formula; functional; remark; ⟨CN⟩
amorphous B33N49C9H9 at 2.951 g/cm³; ML-r2SCAN+rVV10; "a learned potential made the glass; the potential biases the coordination"; 3.4
Fe64Zr11La8B17 metallic glass (at.%); ML-r²SCAN; a learned potential made the glass; 11.7
a-H46B21N21C12 (2.335 g/cm3); ML-r2SCAN+rVV10; "a learned potential made the glass; the potential biases the coordination"; 3.7
a-B44Si32C24 (2.492 g/cm3); ML-r2SCAN+rVV10; "a learned potential made the glass; the potential biases the coordination"; 4.3